These notes report only estimates from a machine-learned model of what the named methods would give, not calculations or measurements. Some random noise has been added.

For an interface holding F at 0.21 monolayer coverage between TiN(001) and TaN-ended Ta2N(-12-11) (ε-Fe2N structure) (remark: this method has passed no lab check, and failed one on pairs that react), the interfacial work of separation (both surfaces relaxed, impurity retained by the one that binds it more strongly) at the ML-predicted r2SCAN+rVV10 level of theory is about 0.75 J/m².
The ML-predicted r2SCAN result for the work of separation of Mo(110) on N-ended Ta2N(11-21) (ε-Fe2N structure) with an amount of Mn equivalent to 0.75 ML where the two meet (remark: not checked against measurements) is 3.8 J/m2.
Estimated relaxed film-substrate work of separation for Pd(111)/polar orthorhombic hafnia-type HfO2(210) with 0.56 ML of N between film and substrate (remark: not checked against measurements) (ML-predicted r2SCAN): 0.0 J/m2.
The predicted impurity-modified work of separation for Al2O3(11-20) (corundum structure) coated with Ni(001), with B at an areal density of 9.8 nm^-2 at the boundary (remark: this method failed a lab check: a work of adhesion's change between two substrates), using ML-predicted r2SCAN+rVV10, is 1.7 J/m².
Here the relaxed separation energy per unit area for Ti(0001) in contact with Sr-ended orthorhombic perovskite-type SrHfO3(010) across an interface containing an amount of C equivalent to 0.18 ML (remark: this method failed a lab check: a work of adhesion's change between two substrates) is given by ML-predicted r2SCAN+rVV10 as about 1.8 J/m².
With the ML-predicted r2SCAN+rVV10 functional, the relaxed work of separation (impurity left on the energetically preferred surface) for Rh(001) in contact with Si3N4(0001) (β-silicon nitride structure) across an interface containing 12.0 H atoms per square nanometre (remark: this method failed its lab check) works out to 1.7 J/m².
The ML-predicted r2SCAN+rVV10 number for the relaxed work of adhesion of Na(110) deposited over 1.40 ML of C on BaO(001) (rock salt structure) (remark: this method failed a lab check: a work of adhesion's change between two substrates) is 0.4 J/m².
The entry for an overlayer of In(101) on BaF2(111) (fluorite structure) with 1.2e15 atoms/cm² of O at the buried interface (remark: this method failed a lab check: a work of adhesion's change between two substrates) records the ML-predicted r2SCAN+rVV10 work of separation after relaxation as 0.6 J/m².
Based on ML-predicted r2SCAN, the relaxed interfacial work of separation for the Pt(001)/α-cristobalite-type SiO2(111) boundary decorated with Zr at a dose of 1.4e15 cm^-2 (remark: not checked against measurements) is estimated at 1.5 J/m².
Note that the ML-predicted r2SCAN separation energy per unit area (after relaxation, impurity kept on the side that minimizes the energy) for RuAl(110) deposited over 2/3 ML of H on aluminium diboride-type ScB2(10-11) (remark: not checked against measurements) is about 1.5 J/m².
The ML-predicted r2SCAN relaxed separation energy per unit area for Au(001) bonded to β-gallia-type Ga2O3(010) with C at a coverage of 1/2 ML in between (remark: not checked against measurements) is 0.4 J/m².
This section concerns wolframite-type InTaO4(-111) covered first with Cl at a coverage of 3/4 ML and then with Pd(001) (remark: not checked against measurements), whose work of separation (relaxed, with the impurity staying on whichever surface gives the lower energy) in ML-predicted r2SCAN is about 0.3 J/m².
What does ML-predicted r2SCAN+rVV10 give for the relaxed separation work (lower of the values for leaving the impurity on the film or on the substrate) of Cu(001) bonded to C40-type TaSi2(0001) with 0.15 ML of C in between (remark: this method has passed no lab check, and failed one on pairs that react)? about 3.0 J/m².
The predicted relaxed work of separation for N-ended ε-Fe2N-type Ta2N(-12-11) covered first with 2.0 atoms/nm² of Cl and then with Li(110) (remark: this method has passed no lab check, and failed one on pairs that react), using ML-predicted r2SCAN+rVV10, is 2.12 J/m².
Checked the ML-predicted r2SCAN+rVV10 work of separation (relaxed, with the impurity staying on whichever surface gives the lower energy) for the Cd(0001)-on-tetragonal zirconia-type ZrO2(101) interface carrying F at an areal density of 12.1 nm^-2 (remark: this method failed a lab check: a work of adhesion's change between two substrates) and got 1.21 J/m2.
With the ML-predicted r2SCAN+rVV10 functional, the relaxed work of separation for Sb(0001) deposited over 5.2 B atoms per square nanometre on Re-ended ReB2(0001) (rhenium diboride structure) (remark: this method has passed no lab check, and failed one on pairs that react) works out to about 1.9 J/m2.
